Rough figures, taken from calculations and perturbed at random

approximate HSE06 predicts that the Nb_Zr substitutional defect and the Sc_Zr substitutional defect on neighbouring sites in monoclinic ZrO2 has a reaction energy gain for Nb_Zr(+1) + Sc_Zr(0) → Nb_Zr–Sc_Zr(+1) of 0 eV.
approximate HSE06 gives a N_i interstitial beside an extra, interstitial nitrogen atom in monoclinic HfO2 (remark: N_i can rearrange into a lower defect) a binding energy of the neutral pair of 3.48 eV.
approximate HSE06 gives the nearest-neighbour pair of one Zn atom in place of a host Si atom and Al at a site normally held by Si in diamond cubic Si (Fd-3m) a binding energy (positive if they attract) (between neutral defects) of 1.41 eV.
approximate HSE06 gives Al on Ga's site next to a vacancy of N in alpha-GaN a pair binding energy for a Fermi level at mid-gap of -0.3 eV.
approximate HSE06 predicts that F at a site normally held by O adjacent to Hf at a site normally held by Al in θ-Al2O3 has a neutral complex dissociation energy of 1.63 eV.
approximate HSE06 gives Be at a Si site beside a B_C substitution in 4H-SiC (P63mc) (remark: B_C–Be_Si can rearrange into a lower defect) a complex binding energy, B_C(-1) + Be_Si(-1) → B_C–Be_Si(-2) of 0.41 eV.
approximate HSE06 gives hafnium substituting for gallium next to titanium at a gallium site in β-Ga2O3 a binding energy (positive if they attract) (Fermi level at mid-gap) of -0.31 eV.